Compound	Symmetry	Method	Remark	Result
GaSiSeS	P3m1, No. 156	ML-HSE06	-	estimated least direct gap 2.17 eV
CaZr<sub>4</sub>O<sub>5</sub>	I4/m, No. 87	ML-r2SCAN	-	plasmonic quality −ε1/ε2 at 633 nm 0.56
TlGaTeO<sub>6</sub>	P-31c, No. 163	ML-r2SCAN	-	hole mass (in the ab plane) 7.1 m_e
Y<sub>2</sub>NaInS<sub>5</sub>	Cmc2<sub>1</sub>, No. 36	ML-r2SCAN	-	Debye temperature 313 K
ScMoCo<sub>2</sub>P<sub>4</sub>	P-6m2, No. 187	ML-r2SCAN	-	interband ε2 (5 eV) 12.0
V2W2O11	C2/m	ML-HSE06	-	estimated least direct gap with spin-orbit coupling 2.40 eV
a-Hf<sub>31.7</sub>Sr<sub>3.9</sub>O<sub>58.6</sub>N<sub>5.8</sub>	-	ML-r2SCAN+rVV10	a learned potential made the glass	mean coordination of the cations 6.34
monoclinic Rb₂UBr₄F₂	C2/m, #12	ML-r2SCAN+U shifted to the HSE06 gap	-	birefringence at 589 nm 0.095